Output of a DFT surrogate for materials that may not exist:

| compound | space group | system | method | remark | result |
|---|---|---|---|---|---|
| C2/c Al2Ge2O7(11-1) on F-43m GaAs(110) | - | - | ML-r2SCAN+rVV10 | this method failed a lab check | work of separation 0.61 J/m² |
| YAlxSc1−xO3 (x = 0.5)/LaAlxSc1−xO3 (x = 0.25), pseudomorphic on Ba0.5Pb0.5GeO3(001) | - | - | an ML model of a dielectric-dependent hybrid + SOC | this method failed a lab check | Ev(first layer) - Ev(second layer) -0.14 eV |
| Mn | P63/mmc | dilute Mg solute | ML-r2SCAN | - | E_sol relative to the pure solute element 0.30 eV |
| monoclinic CoNbO4 | P2/c | Fe_{Co}, Δμ at the growth limit of lowest defect ΔHf | ML-r2SCAN with HSE06 band edges | further charges may be stable | formation energy with the Fermi level at midgap 0.08 eV |
| KBiBr3 | P-3 | (0001) surface | ML-r2SCAN+rVV10 | - | surface energy σ 0.11 J/m² |
| Ga3Te2S2 | C2/m | - | ML-r2SCAN+rVV10 | - | G 23.7 GPa |
| Sr2AuO3 | Immm | (001) surface | ML-r2SCAN | - | surface energy σ 0.71 J/m² |
| Y2GePtO8 | C2 | - | ML-r2SCAN | without LO-TO splitting | highest phonon wavenumber at q = 0 (without LO–TO splitting) 775 cm-1 |
| Ta4GaSiGe3As3 | Pmm2 | - | ML-r2SCAN | - | Drude plasma frequency 2.75 eV |
| orthorhombic GaNi7Sn9O27 | Fmm2 | temperature: 300 K | ML-r2SCAN+U | - | lattice thermal conductivity κl in the absence of isotopic disorder 11.1 W m⁻¹ K⁻¹ |
| PdSi/ZnO(000-1) | - | - | ML-r2SCAN with HSE06 band edges | this method failed a lab check | electron barrier height 0.22 eV |
| tetragonal Y5Nb21Ga2Sb5 | P-42m | - | ML-r2SCAN | - | E_f -0.32 eV/atom |